# Surrogate-model predictions

Within ML-DFT-r2SCAN, B6Fe57Hf6Si31 metallic glass (remark: a learned potential made the glass) is found to have a formation energy E_f of -0.13 eV atom⁻¹. As3Ni85P12 metallic glass was studied in ML-DFT-r2SCAN (remark: a learned potential made the glass), where its formation energy E_f equals -0.12 eV atom⁻¹. Within ML-r²SCAN+rVV10, amorphous As16Ge55Se29 (remark: a learned potential made the glass) is found to have a formation energy E_f of 0.00 eV atom⁻¹. a-Si45Te37W18 was studied in ML-r²SCAN+rVV10 (remark: a learned potential made the glass), where its formation energy E_f equals 0.08 eV atom⁻¹.